# Estimates from a network trained on simulations for real and hypothetical materials

| Compound | Space group | Method | Ionization potential (IP) [eV] |
|---|---|---|---|
| RbSbSe2 (10-14) surface | R-3m | ML-r2SCAN+rVV10 | 4.1 |